Machine-learning estimates, not calculations

zinc-blende Si0.5Ge0.5, gold atom occupying a silicon lattice site next to an iodine atom occupying a silicon lattice site (Au_Si–I_Si), an ordered alloy / ML-estimated DFT-HSE06 / pair binding energy (Au_Si′′ + I_Si^× ⇌ (Au_Si-I_Si)′′, energy released on pairing): 0.72 eV
rhombohedral LaAlO3, boron atom occupying a lanthanum lattice site next to a niobium atom occupying a lanthanum lattice site (B_La–Nb_La) / estimated DFT-HSE06 / pair binding energy (B_La^• + Nb_La^•• ⇌ (B_La-Nb_La)^•••, energy released on pairing): 0.43 eV
4H-SiC (P63mc), Al on Si's site next to Cl on Si's site / ML-DFT-HSE06 / pair binding energy (Al_Si′ + Cl_Si^× ⇌ (Al_Si-Cl_Si)′, energy released on pairing): 0.36 eV
monoclinic HfO2 (P21/c), N on O's site next to interstitial N / ML-DFT-HSE06 / pair binding energy (N_O′ + N_i^•• ⇌ (N_O-N_i)^•, energy released on pairing): 1.96 eV
Te1 Zn1, magnesium atom occupying a zinc lattice site next to a vanadium interstitial / surrogate DFT-HSE06 / pair binding energy (Mg_Zn^× + vanadium_i′ ⇌ (Mg_Zn-vanadium_i)′, energy released on pairing): 0.12 eV
ordered Hf0.5Zr0.5O2 (Pc, No. 7), strontium atom occupying a hafnium lattice site next to a missing hafnium atom (Sr_Hf–v_Hf), an ordered alloy / ML-DFT-HSE06 / pair binding energy (neutral defects, energy released on pairing): 1.74 eV
beta-Si3N4, barium atom occupying a silicon lattice site next to a tantalum atom occupying a silicon lattice site (Ba_Si–Ta_Si) / ML-estimated DFT-HSE06 / pair binding energy (Ba_Si′′ + Ta_Si′ ⇌ (Ba_Si-Ta_Si)′′′, energy released on pairing): -0.27 eV
alpha-quartz SiO2 (P3221), Ba on Si's site next to F on O's site / ML-DFT-HSE06 / pair binding energy (Ba_Si′′ + F_O^• ⇌ (Ba_Si-F_O)′, energy released on pairing): 4.45 eV
Si, substitutional tin dopant next to a vanadium interstitial / estimated DFT-HSE06 / pair binding energy (Sn_Si^× + vanadium_i^•• ⇌ (Sn_Si-vanadium_i)^••, energy released on pairing): 0.13 eV
Mg1 O1, chlorine interstitial next to a potassium interstitial (Cl_i–K_i) / ML-predicted DFT-HSE06 / pair binding energy (Cl_i′ + K_i^• ⇌ (Cl_i-K_i)^×, energy released on pairing): 0.72 eV
Ga1 N1, lithium atom occupying a gallium lattice site next to a tin atom occupying a gallium lattice site (Li_Ga–Sn_Ga) / ML-DFT-HSE06 / pair binding energy (n-type limit, EF = Ec, energy released on pairing): 1.01 eV
C (Fd-3m), Te on C's site next to Te on C's site / estimated DFT-HSE06 / pair binding energy (Te_C^× + Te_C^× ⇌ (Te_C-Te_C)^×, energy released on pairing): 0.91 eV
h-BN (P63/mmc, No. 194), molybdenum atom occupying a boron lattice site next to a hydrogen interstitial (Mo_B–H_i) / ML-estimated DFT-HSE06 / pair binding energy (neutral defects, energy released on pairing): 3.78 eV
2H-WS2 (P63/mmc, No. 194), scandium atom occupying a tungsten lattice site next to an yttrium atom occupying a tungsten lattice site (Sc_W–Y_W) / surrogate DFT-HSE06 / pair binding energy (n-type limit, EF = Ec, energy released on pairing): -1.6 eV
beta-Ga2O3 (C2/m, No. 12), calcium atom occupying a gallium lattice site next to a missing gallium atom (Ca_Ga–v_Ga) / ML-predicted DFT-HSE06 / pair binding energy (EF = Ev + Eg/2, energy released on pairing): 0 eV
Al1 N1, hafnium atom occupying an aluminum lattice site next to a beryllium interstitial (Hf_Al–Be_i) / surrogate DFT-HSE06 / pair binding energy (Hf_Al^• + Be_i^× ⇌ (Hf_Al-Be_i)^•, energy released on pairing): 0.74 eV
bixbyite In2O3 (Ia-3, No. 206), beryllium atom occupying an indium lattice site next to a lanthanum atom occupying an indium lattice site (Be_In–La_In) / ML-DFT-HSE06 / pair binding energy (neutral defects, energy released on pairing): 0.58 eV
Ga1 In1 O4 Zn1 (P2/m, No. 10), silicon atom occupying a gallium lattice site next to a tantalum atom occupying a zinc lattice site (Si_Ga–Ta_Zn), an ordered alloy / estimated DFT-HSE06 / pair binding energy (Si_Ga^• + Ta_Zn^• ⇌ (Si_Ga-Ta_Zn)^••, energy released on pairing): -0.19 eV
N2 O1 Si2 (Cmc21, No. 36), fluorine atom occupying a nitrogen lattice site next to a cobalt interstitial (F_N–Co_i) / surrogate DFT-HSE06 / pair binding energy (p-type limit, EF = Ev, energy released on pairing): -2.31 eV
wurtzite BeO (P63mc, No. 186), cadmium atom occupying a beryllium lattice site next to a selenium atom occupying an oxygen lattice site (Cd_Be–Se_O) / ML-predicted DFT-HSE06 / pair binding energy (Cd_Be^× + Se_O^• ⇌ (Cd_Be-Se_O)^•, energy released on pairing): 0.68 eV
tetragonal SrTiO3 (I4/mcm), Ga on Sr's site next to Mg on Sr's site / ML-estimated DFT-HSE06 / pair binding energy (EF = Ev + Eg/2, energy released on pairing): 0.04 eV
wurtzite ZnO (P63mc), C on O's site next to interstitial Be / ML-DFT-HSE06 / pair binding energy (C_O′ + Be_i^•• ⇌ (C_O-Be_i)^•, energy released on pairing): 1.88 eV
monoclinic ZrO2 (P21/c), Sr on Zr's site next to interstitial Li / surrogate DFT-HSE06 / pair binding energy (neutral defects, energy released on pairing): 3.99 eV
hafnon (HfSiO4), manganese atom occupying a silicon lattice site next to a manganese atom occupying a silicon lattice site (Mn_Si–Mn_Si) / surrogate DFT-HSE06 / pair binding energy (neutral defects, energy released on pairing): 0.55 eV
hexagonal La2O3 (P-3m1, No. 164), germanium atom occupying a lanthanum lattice site next to a molybdenum atom occupying a lanthanum lattice site (Ge_La–Mo_La) / ML-estimated DFT-HSE06 / pair binding energy (Ge_La^• + Mo_La^•• ⇌ (Ge_La-Mo_La)^•••, energy released on pairing): 0.38 eV